Estimates from a network trained on simulations for materials that may not exist.

CsVF3 in P63mc, No. 186 was studied in ML-HSE06, where its predicted band-gap energy equals 4.26 eV.
CsYCd2S4 in R3m, No. 160 was studied in ML-HSE06, where its predicted band-gap energy equals 2.95 eV.
Within ML-HSE06, Ba6Sc3I6N5 in Fm-3m, No. 225 is found to have a predicted band-gap energy of 2.40 eV.
Cs4LiPb2SbF12 in R-3, No. 148 was studied in ML-HSE06, where its predicted band-gap energy equals 4.62 eV.
Within ML-HSE06, Nd2YbTh2SbO2NH in Pmm2, No. 25 (remark: 4f levels left out) is found to have a predicted band-gap energy of 0.00 eV.
Sr2H2BrCl in Cm, No. 8 was studied in ML-HSE06, where its predicted band-gap energy equals 4.85 eV.
Within ML-HSE06, SrZn2Si2O7 in Cmcm, No. 63 is found to have a predicted band-gap energy of 5.19 eV.
Within ML-HSE06, BaTcO4I in C2/m is found to have a predicted band-gap energy of 1.71 eV.